Values estimated by a neural network for materials that may not exist.

Calculations on amorphous germanium-antimony-tellurium (11 at.% Ge, 39 at.% Sb and 50 at.% Te) with ML-r²SCAN with HSE06's shift (remark: a learned potential made the glass; this method failed a lab check) yield a predicted Tauc band gap of 0.52 eV.
Calculations on amorphous Hf-B-Sr-Ta-O (cation ratio Hf:B:Sr:Ta = 45:29:21:5) with ML-r²SCAN with HSE06's shift (remark: a learned potential made the glass; this method failed a lab check) yield a predicted Tauc band gap of 5.55 eV.
With ML-r²SCAN with HSE06's shift, we obtain for amorphous Si27.1Al11.3Y2O29.7N29.7 (remark: a learned potential made the glass; this method failed a lab check) a predicted Tauc band gap of 4.96 eV.
With ML-r²SCAN with HSE06's shift, we obtain for amorphous Si40As5Se55 (remark: a learned potential made the glass; this method failed a lab check) a predicted Tauc band gap of 2.24 eV.
With ML-r²SCAN with HSE06's shift, we obtain for amorphous germanium-silicon-selenium (32 at.% Ge, 35 at.% Si and 33 at.% Se) (remark: a learned potential made the glass; this method failed a lab check) a predicted Tauc band gap of 1.05 eV.
Calculations on amorphous As55P45 oxide with ML-r²SCAN with HSE06's shift (remark: a learned potential made the glass; this method failed a lab check) yield a predicted Tauc band gap of 4.93 eV.
Calculations on amorphous Mg38.1Ti10.7O34.3N16.9 with ML-r²SCAN with HSE06's shift (remark: a learned potential made the glass; this method failed a lab check) yield a predicted Tauc band gap of 3.53 eV.
With ML-r²SCAN with HSE06's shift, we obtain for amorphous Al-Ta-Sr-O (cation ratio Al:Ta:Sr = 70:16:14) (remark: a learned potential made the glass; this method failed a lab check) a predicted Tauc band gap of 5.30 eV.
With ML-r²SCAN with HSE06's shift, we obtain for amorphous antimony-tellurium-selenium (18 at.% Sb, 69 at.% Te and 13 at.% Se) (remark: a learned potential made the glass; this method failed a lab check) a predicted Tauc band gap of 0.55 eV.
With ML-r²SCAN with HSE06's shift, we obtain for amorphous Zr-Ba-O (cation ratio Zr:Ba = 61:39) (remark: a learned potential made the glass; this method failed a lab check) a predicted Tauc band gap of 5.21 eV.
With ML-r²SCAN with HSE06's shift, we obtain for amorphous Hf-Ge-Ti-Y-O (cation ratio Hf:Ge:Ti:Y = 37:32:23:8) (remark: a learned potential made the glass; this method failed a lab check) a predicted Tauc band gap of 4.47 eV.
With ML-r²SCAN with HSE06's shift, we obtain for amorphous Al45Mg28Ti27 oxide (remark: a learned potential made the glass; this method failed a lab check) a predicted Tauc band gap of 4.49 eV.
Calculations on amorphous Si25.1B13.5O43.6N17.8 with ML-r²SCAN with HSE06's shift (remark: a learned potential made the glass; this method failed a lab check) yield a predicted Tauc band gap of 5.51 eV.
With ML-r²SCAN with HSE06's shift, we obtain for amorphous Ge-B-Mg-O (cation ratio Ge:B:Mg = 66:25:9) (remark: a learned potential made the glass; this method failed a lab check) a predicted Tauc band gap of 4.93 eV.
With ML-r²SCAN with HSE06's shift, we obtain for amorphous Ta-Pb-O (cation ratio Ta:Pb = 61:39) (remark: a learned potential made the glass; this method failed a lab check) a predicted Tauc band gap of 4.11 eV.
With ML-r²SCAN with HSE06's shift, we obtain for amorphous (Bi0.52Al0.48)2O3 (remark: a learned potential made the glass; this method failed a lab check) a predicted Tauc band gap of 3.54 eV.
With ML-r²SCAN with HSE06's shift, we obtain for amorphous Zn-doped HfO2 (9 cation % Zn) (remark: a learned potential made the glass; this method failed a lab check) a predicted Tauc band gap of 5.38 eV.
Calculations on amorphous Si31.8Ca4.3Y3.1O37.1N23.7 with ML-r²SCAN with HSE06's shift (remark: a learned potential made the glass; this method failed a lab check) yield a predicted Tauc band gap of 5.09 eV.
With ML-r²SCAN with HSE06's shift, we obtain for amorphous lithium-selenium-sulfur (48 at.% Li, 38 at.% Se and 14 at.% S) (remark: a learned potential made the glass; this method failed a lab check) a predicted Tauc band gap of 2.44 eV.
Calculations on amorphous germanium-tellurium-sulfur (37 at.% Ge, 38 at.% Te and 25 at.% S) with ML-r²SCAN with HSE06's shift (remark: a learned potential made the glass; this method failed a lab check) yield a predicted Tauc band gap of 0.69 eV.
With ML-r²SCAN with HSE06's shift, we obtain for amorphous In-Sn-Si-O (cation ratio In:Sn:Si = 39:31:30) (remark: a learned potential made the glass; this method failed a lab check) a predicted Tauc band gap of 2.96 eV.
With ML-r²SCAN with HSE06's shift, we obtain for amorphous Al-Hf-Ga-O (cation ratio Al:Hf:Ga = 44:39:17) (remark: a learned potential made the glass; this method failed a lab check) a predicted Tauc band gap of 5.48 eV.
With ML-r²SCAN with HSE06's shift, we obtain for amorphous Ge-doped Ga2O3 (9 cation % Ge) (remark: a learned potential made the glass; this method failed a lab check) a predicted Tauc band gap of 3.36 eV.
Calculations on amorphous Ge32Se47S21 with ML-r²SCAN with HSE06's shift (remark: a learned potential made the glass; this method failed a lab check) yield a predicted Tauc band gap of 1.73 eV.